Approximate values from a learned model for materials that may not exist

Within ML-RPBE, the (110) surface of Zr2AgIn5 (Pbam) is found to have an adsorption energy of S by RPBE of -1.76 eV.

Within ML-r2SCAN, HfZn2SiGeO8 (C2, No. 5) (temperature: 300) is found to have a mean lattice thermal conductivity with one isotope of each element at 300 K by the Boltzmann equation in r2SCAN of 5.0 W/(m K).